Surrogate-model predictions

## 4H-SiC, complex formed by Ge replacing Si and As replacing C
surrogate HSE06 results
association energy (Fermi energy at the valence band edge, > 0 is attractive): -0.09 eV

## monoclinic HfO2 (P21/c), Be on Hf's site next to interstitial H
ML-predicted HSE06 results
association energy (Fermi level at the host's own trapped hole's level, > 0 is attractive): 0.27 eV

## wurtzite GaN (P63mc), Al on Ga's site next to Ti on Ga's site
estimated HSE06 results
association energy (Al_Ga[0] + Ti_Ga[+] ⇌ (Al_Ga–Ti_Ga)[+], > 0 is attractive): 0.01 eV

## α-quartz SiO2 (P3221, trigonal), complex formed by a H interstitial and Cd replacing Si
surrogate HSE06 results
association energy (Cd_Si[2-] + H_i[+] ⇌ (Cd_Si–H_i)[-], > 0 is attractive): 3.45 eV

## wurtzite ZnO, complex formed by Sc replacing Zn and In replacing Zn
surrogate HSE06 results
association energy (In_Zn[+] + Sc_Zn[+] ⇌ (In_Zn–Sc_Zn)[2+], > 0 is attractive): -0.45 eV

## C-type Y2O3, complex formed by Ta replacing Y and Nb replacing Y
ML-estimated HSE06 results
association energy (neutral pair from neutral constituents, > 0 is attractive): 0.43 eV

## theta-Al2O3, complex formed by a H interstitial and Na replacing Al
estimated HSE06 results
association energy (Na_Al[2-] + H_i[-] ⇌ (Na_Al–H_i)[3-], > 0 is attractive): -0.7 eV

## GaSb-I, complex formed by a Cl interstitial and a C interstitial
surrogate HSE06 results
association energy (Fermi energy at the conduction band edge, > 0 is attractive): 0.61 eV

## bixbyite In2O3 (Ia-3, cubic), complex formed by Mg replacing In and As replacing O
ML-estimated HSE06 results
association energy (Fermi level at the host's own trapped hole's level, > 0 is attractive): 2.19 eV

## zinc-blende SiGe (F-43m), interstitial C next to interstitial F, an ordered alloy
ML-HSE06 results
association energy (C_i[0] + F_i[-] ⇌ (C_i–F_i)[-], > 0 is attractive): 0.88 eV

## ceria (CeO2), complex formed by Sc replacing Ce and Al replacing Ce
estimated HSE06 results
association energy (Al_Ce[+] + Sc_Ce[0] ⇌ (Al_Ce–Sc_Ce)[+], > 0 is attractive): 1.08 eV

## 2H-WSe2, complex formed by a Ni interstitial and Na replacing W
ML-estimated HSE06 results
association energy (Na_W[3-] + Ni_i[0] ⇌ (Na_W–Ni_i)[3-], > 0 is attractive): 1.3 eV